Learned estimates of DFT results for materials that may not exist.

ML-r²SCAN+rVV10 gives Fm-3m NdSb(100) grown on R-3m Bi2GeTe4(0001) (remark: this method failed a lab check) an interface separation energy of 0.43 J/m^2.

ML-r²SCAN+rVV10 gives Cd(0001) deposited on LaInO3(001) (remark: this method failed a lab check) a work of interfacial separation per unit area of 0.77 J/m^2.

ML-r²SCAN gives Mg2PbF6 (P1) a shear modulus μ of 33.1 GPa.

ML-r²SCAN gives PtCuIn2 (P-3m1) an ωp of 7.43 eV.

ML-r²SCAN predicts that Al2O3 covered by Ni3Tl (remark: a learned potential made the glass; this method failed a lab check) has an effective workfunction Φ_eff of 4.12 eV.

ML-r²SCAN with HSE06's shift gives amorphous Hf60Ga34Al6 oxide (remark: a learned potential made the glass; this method failed a lab check) an estimated Tauc optical gap of 5.19 eV.

ML-r²SCAN gives a (21-30)-oriented Mn2Co4AlSi surface (P63mc) a surface energy per unit area of 2.42 J/m^2.

ML-r²SCAN gives LiGa2Cu6Ru2C4 (P1) a bulk elastic modulus of 151 GPa.

ML-r²SCAN+rVV10 gives monolayer Bi2Te3 on Ti(0001) an unrelaxed W_sep of 3.75 J/m^2.

ML-HSE06 with spin–orbit coupling predicts that the Si1−xGex (x = 0.5625)–Si1−xGex (x = 0.125) heterointerface, coherently strained to (110)-oriented Ge (remark: this method failed a lab check) has a conduction band lineup (Si0.875Ge0.125 measured from Si0.4375Ge0.5625) of -0.28 eV.

ML-r²SCAN predicts that Co2Al (P4/nmm) has an estimated Eg of 0.00 eV.

ML-r²SCAN+rVV10 predicts that Ca2Y2MgSn2Se8 (Pnma) has an effective hole mass of 0.56 m_e.

ML-HSE predicts that BaAc4Y2Ti4O18 (Cmc21) has a high-frequency dielectric constant of 4.54.

ML-r²SCAN+rVV10 with HSE06 band edges gives Rh(111) on BP(110) (zinc blende structure) an n-type barrier height of 1.48 eV.

ML-r²SCAN+rVV10 gives I41md NbAs(001) on F-43m ScSb(100) (remark: this method failed a lab check) an interface separation energy of 2.60 J/m^2.

ML-r²SCAN+rVV10 gives melt-quenched amorphous Cu26Si17B23Te34 (mass density 2.051 g cm⁻³) (remark: a learned potential made the glass) a Young's modulus of elasticity of 55 GPa.